{"formula": "CdHf5Nd3Se7", "sg": "Pm", "xc": "ML-DFT (r2SCAN)", "absorptive part of the interband relative permittivity at 0.5 eV": 38.4}